Estimates from a network trained on simulations for real and hypothetical materials.

Calculations on amorphous Te₀.₄₇As₀.₃₉Ge₀.₁₄ with an ML model of a learned potential yield a density of 5.15 g/cm³. Calculations on the Os(0001)–LaScO₃(001) interface with ML-r²SCAN+rVV10 (remark: this method failed a lab check) yield a separation work of 1.74 J m-2. Calculations on an In₀.₈₁₂₅Ga₀.₁₈₇₅As₀.₅P₀.₅/AlAsSb (Sb fraction 0.3125) heterostructure on a (001) InP substrate with ML-HSE06 with spin–orbit coupling (remark: this method failed a lab check) yield a band offset CBM(AlAs₀.₆₈₇₅Sb₀.₃₁₂₅) − CBM(In₀.₈₁₂₅Ga₀.₁₈₇₅As₀.₅P₀.₅) of 0.67 eV. With ML-r2SCAN, we obtain for cubic AcPd₂Sb₂ (space group Fd3̄m, #227) an estimated energy gap of 0.00 eV. With ML-r2SCAN, we obtain for tetragonal Sc₃Sn (space group I4̄, #82) a bulk modulus of 68 GPa. Calculations on the monoclinic Ti₁₀C₉(101) surface (space group C2/c, #15) with ML-r2SCAN yield a workfunction of 4.12 eV. Calculations on monoclinic dizirconium oxide phosphate (space group C2/m, #12) with ML-r2SCAN (remark: without LO-TO splitting) yield an ω_max(Γ) of 1178 cm-1. Calculations on amorphous Hf58Mg42 oxynitride with 16% N with ML-r2SCAN (remark: a learned potential made the glass) yield a static dielectric constant ε0 of 17.4. Calculations on the Mo₃Ge/Ge(111) interface with ML-r²SCAN with HSE06 band edges (remark: this method failed a lab check) yield an electron injection barrier of 0.62 eV. With ML-r²SCAN+rVV10 with HSE06 band edges, we obtain for Al(100)/Rb₂Se(111) (remark: this method failed a lab check) an electron injection barrier of 2.07 eV. Calculations on a Te dopant on a N site in orthorhombic ordered In₀.₅Ga₀.₅N (space group Pmc2₁, #26) with ML-r²SCAN with HSE06 band edges (remark: further charges may be stable) yield a (+/0) thermodynamic transition level above the valence band edge of 1.62 eV. Calculations on the orthorhombic Cu₂Ta₃O₅N₃(010) surface (space group Cmc2₁, #36) with ML-PBEsol yield an ionization energy of 5.94 eV.